Output of a DFT surrogate for possibly hypothetical materials:

| formula | symmetry | theory | remark | result |
|---|---|---|---|---|
| Pd3B/GaAs (001) | - | ML-DFT (r2SCAN) | - | specific interface energy γ_i 0.50 J/m2 |
| amorphous In2O3–SiO2–MgO (69.5 mol% In2O3, 20.3 mol% SiO2, 10.2 mol% MgO) | - | ML-r2SCAN+rVV10 | a learned potential made the glass | E_form -2.00 eV per atom |
| LiRhZnSn | F-43m | ML-r2SCAN+rVV10 | - | bulk modulus 121 GPa |
| La2Pd4AlSb3 (lanthanum palladium aluminum antimonide) | P-4m2, No. 115 | ML-DFT (r2SCAN) | - | plasma frequency 3.85 eV |